Estimates, from a fitted model

Columns: ML-estimated bandgap [eV]; ML-estimated melting point [kelvins]; ML-estimated hardness H [gigapascals]; ML-estimated Debye θ [kelvins]
SnMgAs2: 1.11, 1051, 3.63, 270
Cl6H8Si2Te: 4.95, 260, 0.76, 160
Er2W3O12: 3.91, 1483, 4.93, 300
Ag4K2Te3: 1.05, 1058, 0.59, 140
CdCs4I6: 4.22, 790, 0.428, 96
CsErSe3Cd: 2.53, 1426, 1.53, 160
Zn0.95Sr0.05Cu2GeTe4: 0.82, 978, 2.48, 230
CdKBO3: 3.85, 1329, 3.55, 330
Sr6P6S17: 4.03, 1176, 2.01, 260
Ba0.9Ca0.1IF: 5.58, 1173, 1.22, 190
Ca2AgSb0.06Bi0.94S4: 1.66, 1448, 1.65, 260
Cu0.5GePb1.75S0.8O3.2: 2.09, 1169, 3.10, 240
Sn2Tl2O5: 2.89, 1228, 2.77, 230
Cs3Ba2NO6: 3.34, 1074, 1.88, 170
As4Sc2O13 (P21/c, #14): 4.99, 1402, 6.0, 450
Sr4N2Te (I-42d, #122): 1.49, 1567, 2.92, 260
N4Rb5Br (C2/c, #15): 2.62, 733, 0.85, 160
Cs2CdSe8Si3: 2.83, 974, 1.72, 160
Al0.04In0.96As: 0.50, 1158, 3.83, 250
Cs2Sn0.78In0.22I5.91: 1.23, 710, 0.65, 99
PbAgInS3: 1.61, 983, 1.25, 190
RbS0.4Se1.6Ti: 1.00, 1420, 2.33, 210
NbBaS2N: 1.19, 1556, 3.66, 290
H15RhPdN4.9C0.1Cl5: 2.35, 508, 1.20, 280